Machine-learning estimates, not calculations

{"formula": "P63/mmc Cd(0001) on P63/mcm Nb5N6(0001)", "xc": "estimated r2SCAN+rVV10", "work of separation [J/m²]": 1.6}
{"formula": "P63/mmc Ti(10-10) on Cmc21 MoP2(010)", "xc": "estimated r2SCAN+rVV10", "work of separation [J/m²]": 4.2}
{"formula": "orthorhombic Ru2Si(100) on an orthorhombic Pt2Ge3(100) substrate", "xc": "estimated r2SCAN+rVV10", "work of separation [J/m²]": 4.1}
{"formula": "Fm-3m Cu(110) on Pnma SrZrO3(001)", "xc": "estimated r2SCAN+rVV10", "remark": "this method failed a lab check: work of separation", "work of separation [J/m²]": 1.2}
{"formula": "rhombohedral TlBiTe2(01-12) on a rhombohedral RbLaS2(10-14) substrate", "xc": "estimated r2SCAN+rVV10", "work of separation [J/m²]": 0.3}
{"formula": "Pa-3 CuS2(100) on Fm-3m Co(100)", "xc": "estimated r2SCAN+rVV10", "work of separation [J/m²]": 2.5}
{"formula": "cubic Li(111) on a hexagonal LaGa2(10-12) substrate", "xc": "estimated r2SCAN+rVV10", "work of separation [J/m²]": 1.8}
{"formula": "P42/mmc PtS(101) on Fddd InOF(011)", "xc": "estimated r2SCAN+rVV10", "work of separation [J/m²]": 1}